Estimates from a network trained on simulations for known or invented materials (not simulated directly).

With ML-HSE06, we obtain for AlCuNa2F7 in Imma a predicted E_g of 4.63 eV.
With ML-r²SCAN+rVV10, we obtain for amorphous La69Al21Hf10 oxynitride with 20% N (remark: a learned potential made the glass) a Young's modulus E of 87 GPa.
With ML-r²SCAN+rVV10, we obtain for monolayer WSSe (Se side down) on Cu(110) an unrelaxed W_sep of 0.87 J/m2.
Calculations on V_{O} migration in cobalt(II) chromate in C2/m (ion charge: -2, path: the easiest) with ML-HSE06 on a learned potential's paths yield a diffusion barrier of 0.64 eV.
Calculations on Ta(110) on PbF2(111) (fluorite structure) with ML-r²SCAN+rVV10 with HSE06 band edges yield an electron Schottky barrier of 2.26 eV.
Calculations on 2L-InSI with ML-r²SCAN+rVV10 (remark: this method failed a lab check) yield a reversible work of separation per unit interface area of 0.208 J/m2.
Calculations on crystalline Sr3Nb on an amorphous HfO2 substrate, with 2 interfacial O atoms per nm² with ML-r2SCAN (remark: a learned potential made the glass; this method failed a lab check) yield an EWF of 3.28 eV.
With ML-PBEsol, we obtain for Ir7CdBeCa7O23 in Imma a compression modulus of 170 GPa.
Calculations on La2GeGa6 in P-3m1 with ML-r2SCAN yield a plasma frequency ω_p of 4.20 eV.
Calculations on Zr at the Lu position (Zr_{Lu}) in BiLuO3 in Pnma (at the chemical potential limit most favorable to the defect) with ML-r²SCAN with HSE06 band edges (remark: further charges may be stable) yield a ΔH_f (E_F = E_VBM + E_g/2) of 0.53 eV.
Calculations on the NiSi2(110)–GaS monolayer interface with ML-r²SCAN+rVV10 with HSE06 band edges (remark: this method failed a lab check) yield an electron Schottky barrier of 1.08 eV.
With ML-r2SCAN, we obtain for CaTe6O12 in R-3 a shear modulus G of 21.4 GPa.